Surrogate-model predictions

1. 4H-SiC, Si at a site normally held by C with a single As atom replacing C as its nearest neighbour: ML-HSE06 binding energy with the Fermi level at the conduction band's bottom -0.07 eV